Estimates, from a fitted model

# ML-estimated thermal conductivity κ [W/(m K)]; ML-estimated melting point T_m [K]; ML-estimated bulk modulus K [GPa]
KO8TlW2 is 1.92 1100 59
Ca3GaLaSb4 is 1.07 1500 44.9
In6S12Se is 1.24 1100 39.3
As2S2Se is 1.50 610 15.8
Cd2Ge (space group Fm-3m) is 17.6 720 59
MgS3Ti is 1.89 1400 68
GePbS2 is 0.84 980 40.8
Ag2H12MgO14S2 is 0.93 560 33.3